Machine-learning estimates, not calculations

monoclinic HfO<sub>2</sub>, vacancy–P complex (V<sub>O</sub>–P<sub>O</sub>) by ML-estimated HSE06 → binding energy (positive if they attract) (P_O(-1) + v_O(-1) → P_O–v_O(-2)) 0.22 eV